crystal	space group	case	functional	remark	result
LaOF	P4/nmm	N on O's site	ML-r²SCAN with HSE06 band edges	further charges may be stable	(-/0) CTL above the VBM 2.20 eV
monoclinic CuO2Tm	#13	-	ML-r2SCAN	-	formation energy per atom -2.63 eV per atom
W(110) on Ca-terminated orthorhombic perovskite-type CaSnO3(010)	-	-	ML-r²SCAN+rVV10 with HSE06 band edges	-	electron barrier height 0.04 eV
amorphous B0.48Y0.21Si0.18Hf0.13O0.48N0.783	-	-	ML-r²SCAN+rVV10	a learned potential made the glass	density 4.36 g/cm^3
Ni2AuRh	Fm-3m	Ni and Au on each other's sites, charge: 0	ML-r2SCAN	-	formation energy of a pair of neighbouring anti-site defects 0.11 eV
tetragonal BeCN2	#122	(110) surface plane	ML-r2SCAN	-	VBM depth below vacuum 6.64 eV
amorphous 53.8Ta2O5-31.9ZrO2-14.3Sc2O3 (mol%)	-	-	ML-r²SCAN with HSE06's shift	a learned potential made the glass; this method failed a lab check	predicted Tauc gap 4.77 eV
hexagonal Cr2Hf3Mn7	#187	-	ML-r2SCAN	-	Drude plasma energy ħΩ_p 1.61 eV
orthorhombic LiN3Si2	#36	N_Si center	ML-HSE06	further charges may be stable	(-/0) CTL above the VBM 2.73 eV
monoclinic Ag3RbS2	#12	-	ML-HSE06	-	predicted VBM–CBM gap 1.15 eV
ZrTiC2	Cmm2	(111) surface	an ML model of the study of adsorption in HSE06+D4 (starting from r²SCAN's structures)	-	E_ads of CO (HSE06+D4) -1.77 eV
tetragonal Y6H7C7O9	#123	-	ML-HSE06	without LO-TO splitting	highest Γ-point phonon frequency 2917 cm-1
monoclinic AgC2O6Sc	#15	single Ag ↔ Sc site swap, charge: 0	ML-r2SCAN	-	formation energy of a pair of neighbouring anti-site defects 1.70 eV
K2Hf3N2O3F14	P1	-	ML-r2SCAN	-	effective mass of holes 31.5 m_e
Pnma IrSi(010) on P4/nmm AgLaOS(001)	-	-	ML-r²SCAN+rVV10	this method failed a lab check	work of separation W_sep 1.71 J/m^2
tetragonal NiPd4Zn5	#123	-	ML-r2SCAN	-	K0 162 GPa